Approximate values: calculated results with some random noise added.

[approximate DFT-HSE06] The energy change on moving the impurity from the interior of GaAs to the interior of Al0.5Ga0.5As for H as an interstitial at the interface of Al0.5Ga0.5As on GaAs(001) (1.56×10¹⁴ per cm²) is about -0.10 eV.
In the case of Si replacing Al or Ga at the interface of Al0.25Ga0.75N grown on GaN(0001) (2.85×10¹⁴ per cm²), the energy of segregation to the interface from within Al0.25Ga0.75N from approximate DFT-HSE06 is 0.03 eV.
For interstitial Au (Au(i)) diffusion in rutile titanium(IV) oxide (singly positive), we find the approximate DFT-r2SCAN upper-bound migration barrier for 3D percolation to be about 0.91 eV.
The approximate DFT-HSE06 dopant energy on the Ge lattice site in the second Si0.5Ge0.5 atomic layer from the interface, relative to the primary interface site for substitutional Zn on Ge or Si sites at the Si0.5Ge0.5/Si(110) interface (1.19×10¹⁴ per cm²) (remark: the alloy is an ordered stand-in) is about 0.05 eV.
Note on migration of the Au(Al)–v(Al) pair in fcc aluminium: highest saddle-point energy for solute jumps with approximate DFT-r2SCAN is 0.36 eV.
We report the approximate DFT-r2SCAN metastable E(1+/0) - E_VBM for the vacancy-N pair (VO–NO) in β-gallium sesquioxide as about 2.78 eV.
